# Output of a DFT surrogate for known or invented materials

Q: What does ML-HSE06 give for PdNd₂BaO₅ (P4/mbm) (remark: 4f levels left out)?
A: The estimated E_gap is 4.11 eV.

Task: estimate the ML-r2SCAN and r2SCAN+rVV10 result for CaMgTe2 (R-3m).
Answer: static εr 14.6

Q: What does ML-r2SCAN+rVV10 with HSE06 band edges give for ML Bi₂Te₃ contacted by Ta(110) (remark: this method failed a lab check)?
A: The Schottky barrier height for electrons is -0.55 eV.

Q: What does ML-r2SCAN+rVV10 give for K5Al2SnHgAs3 (P3m1)?
A: The shear modulus μ is 14.3 GPa.

Task: estimate the ML-r2SCAN result for Pt₅HfAs (P4/mmm).
Answer: free-carrier plasma frequency 2.98 eV

Task: estimate the ML-r2SCAN result for Co₅ZrGe₂ (P4/mmm).
Answer: estimated E_gap 0.00 eV

Task: estimate the ML model of a dielectric-dependent hybrid with spin–orbit coupling result for the AgNbO₃–LaScO₃ heterointerface, (001) orientation, at the in-plane lattice constant of NdScO₃ (remark: this method failed a lab check).
Answer: valence band lineup (AgNbO₃ measured from LaScO₃) 0.88 eV

Task: estimate the ML-r2SCAN result for BaCuAu2In (I-4m2).
Answer: free-carrier plasma frequency 4.93 eV

Task: estimate the ML-r2SCAN and r2SCAN+rVV10 result for Ca3Sn2S7 (P21/c).
Answer: optical permittivity ε_opt 5.15

Task: estimate the ML model of a dielectric-dependent hybrid with spin–orbit coupling result for Ba0.5Pb0.5Hf0.75Sn0.25O3/PbZrO3 on PbSnO3(001) (remark: this method failed a lab check).
Answer: valence band lineup (Ba₀.₅Pb₀.₅Hf₀.₇₅Sn₀.₂₅O₃ measured from PbZrO₃) -0.51 eV

Task: estimate the ML-HSE06 result for Zn3In2Te6 (C2).
Answer: optical permittivity ε_opt 8.0

Task: estimate the ML-r2SCAN result for the (010) face of Ir₈Ge₂O₁₅ (C2/m).
Answer: E_vac − E_VBM 5.06 eV

Task: estimate the ML-r2SCAN result for BaCu₂ (Cmcm).
Answer: free-carrier plasma frequency 3.48 eV

Q: What does ML-r2SCAN+rVV10 give for Fe(110) [Im3̄m] on CuSbS₂(001) [Pnma] (remark: this method failed a lab check)?
A: The W_sep is 2.27 J/m^2.

Q: What does ML-r2SCAN give for the (110) surface of NiMgS2 (I-42d)?
A: The γ_surf is 0.66 J/m^2.

Q: What does ML-r2SCAN give for crystalline Au3Ta on amorphous ZrO2 (remark: a learned potential made the glass; this method failed a lab check)?
A: The Φm,eff is 4.24 eV.